Surrogate-model predictions

cubic TaIr3 (100)/hexagonal Mo2GaC (0001) / estimated r2SCAN+rVV10 / work of separation: 6.4 J/m²
hexagonal ScAl3C3 (0001)/trigonal Sm2O2S (0001) / estimated r2SCAN+rVV10 / work of separation: 1.5 J/m²
cubic Si (110)/orthorhombic LaGaO3 (100) / estimated r2SCAN+rVV10 / work of separation: 2 J/m²
P-3m1 SrMg2Sb2(10-11) on P-3m1 BaMg2Bi2(10-11) / estimated r2SCAN+rVV10 / work of separation: 1 J/m²
wurtz-stannite AgCd2GaS4 (010)/trigonal CaMg2As2 (10-11) / estimated r2SCAN+rVV10 / work of separation: 0.7 J/m²
cubic Cs2PtCl6 (100)/cubic CaTe (100) / estimated r2SCAN+rVV10 / work of separation: 0.2 J/m²
D03 LaMg3 (110)/hcp Er (0001) / estimated r2SCAN+rVV10 / work of separation: 2 J/m²
Ca (111) deposited on MgTiO3 (10−14) / estimated r2SCAN+rVV10 (remark: this method failed a lab check: a work of adhesion's change between two substrates) / work of separation: 1.3 J/m²
P-3m1 SrZn2P2(10-11) on Pna21 MgSiN2(100) / estimated r2SCAN+rVV10 / work of separation: 1.1 J/m²
P4/mmm NbIr(100) on P4/nmm ThOS(001) / estimated r2SCAN+rVV10 (remark: this method failed a lab check: work of separation) / work of separation: 2.3 J/m²
Cd (0001) deposited on Sn-ended SrSnO3 (010) / estimated r2SCAN+rVV10 (remark: this method failed a lab check: a work of adhesion's change between two substrates) / work of separation: 1.1 J/m²
C2/m Nb6C5(11-1) on Pnnm Pd2B(110) / estimated r2SCAN+rVV10 / work of separation: 3.1 J/m²
rock-salt NdSb (100)/cubic antiperovskite Ca3PN (100) / estimated r2SCAN+rVV10 (remark: this method failed a lab check: work of separation) / work of separation: 1.3 J/m²
TaN (10-10) [P-6m2]/tetragonal Ni2B (101) / estimated r2SCAN+rVV10 / work of separation: 2.3 J/m²
orthorhombic TiSi (110)/cubic FeNi3 (100) / estimated r2SCAN+rVV10 / work of separation: 4.4 J/m²
hexagonal Tc (10-10)/orthorhombic Bi2GeO5 (100) / estimated r2SCAN+rVV10 (remark: this method failed a lab check: work of separation) / work of separation: 2.5 J/m²